A fitted model's guesses for real and hypothetical materials

Calculations on triclinic Pb6H4Cl4GaNSTe (#2) with ML-r2SCAN+rVV10 yield a m_e* (DOS) of 0.82 m₀.
Calculations on Cs3PrSb2O6 (P-3m1) with ML-r2SCAN yield a m_e* (DOS) of 2.64 m₀.
With ML-r2SCAN, we obtain for triclinic Ca10AlTi8TaGe10O50 (#2) a m_e* (DOS) of 3.1 m₀.
With ML-r2SCAN, we obtain for orthorhombic YTaO4 (#30) a m_e* (DOS) of 3.1 m₀.
With ML-r2SCAN+rVV10, we obtain for K2CdGeTe4 (I-42m) a m_e* (DOS) of 0.34 m₀.
Calculations on monoclinic MoP5O15 (#4) with ML-r2SCAN+U yield a m_e* (DOS) of 14.9 m₀.
With ML-r2SCAN+U+rVV10, we obtain for orthorhombic NH4V(HPO3)2 (#36) a m_e* (DOS) of 13.4 m₀.
With ML-r2SCAN+rVV10, we obtain for Sr3Al2P4 (C2/c) a m_e* (DOS) of 1.18 m₀.
With ML-r2SCAN, we obtain for rhombohedral K2PbWO6 (#146) a m_e* (DOS) of 1.08 m₀.
With ML-r2SCAN, we obtain for hexagonal Rb2KMg3H9 (#194) a m_e* (DOS) of 0.63 m₀.
With ML-r2SCAN+rVV10, we obtain for cubic Rb6CdCl8 (#225) a m_e* (DOS) of 0.53 m₀.
Calculations on orthorhombic MnSc2SeO8 (#65) with ML-r2SCAN+U yield a m_e* (DOS) of 1.78 m₀.
Calculations on rhombohedral CaTiSb(VO4)3 (#161) with ML-r2SCAN yield a m_e* (DOS) of 6.6 m₀.
With ML-r2SCAN, we obtain for orthorhombic CsPuSbO6 (#74) a m_e* (DOS) of 2.38 m₀.
Calculations on KRhSi2O6 (C2/c) with ML-r2SCAN yield a m_e* (DOS) of 4.3 m₀.
With ML-r2SCAN+rVV10, we obtain for monoclinic Hg3H2As2O8 (#15) a m_e* (DOS) of 0.71 m₀.
With ML-r2SCAN+rVV10, we obtain for monoclinic C13H8O3Se (#15) a m_e* (DOS) of 5.4 m₀.
Calculations on CaBe14NiO16 (P4/mmm) with ML-r2SCAN+U yield a m_e* (DOS) of 16.2 m₀.
Calculations on rhombohedral Cs2InTa6Cl18 (#148) with ML-r2SCAN yield a m_e* (DOS) of 11.1 m₀.
With ML-r2SCAN+rVV10, we obtain for tetragonal Te16CSeO34F2 (#96) a m_e* (DOS) of 4.1 m₀.
With ML-r2SCAN, we obtain for ZnSiO3 (Pnma) a m_e* (DOS) of 0.36 m₀.
Calculations on monoclinic CsRh2F7 (#15) with ML-r2SCAN yield a m_e* (DOS) of 6.7 m₀.
With ML-r2SCAN, we obtain for triclinic Sc11Ga20CrO48 (#1) a m_e* (DOS) of 1.36 m₀.
Calculations on monoclinic Sr3HfV2O9 (#7) with ML-r2SCAN+U yield a m_e* (DOS) of 2.46 m₀.
With ML-r2SCAN, we obtain for tetragonal Zr3Ni4Bi4 (#121) a m_e* (DOS) of 1.18 m₀.
Calculations on monoclinic P4H8Cl2MgO2 (#15) with ML-r2SCAN+rVV10 yield a m_e* (DOS) of 2.47 m₀.
Calculations on orthorhombic CsSiNbS5 (#64) with ML-r2SCAN+rVV10 yield a m_e* (DOS) of 1.88 m₀.
Calculations on CaAgZrF7 (Pnma) with ML-r2SCAN yield a m_e* (DOS) of 0.89 m₀.
Calculations on monoclinic GaNa(CO3)2 (#15) with ML-r2SCAN yield a m_e* (DOS) of 0.93 m₀.
Calculations on Ba2YBiS5 (P-3m1) with ML-r2SCAN+rVV10 yield a m_e* (DOS) of 0.97 m₀.
Calculations on monoclinic Sc2Al3Cr10Sb5O30 (#14) with ML-r2SCAN+U yield a m_e* (DOS) of 4.8 m₀.
With ML-r2SCAN, we obtain for monoclinic RbNdAs4O12 (#15) a m_e* (DOS) of 0.55 m₀.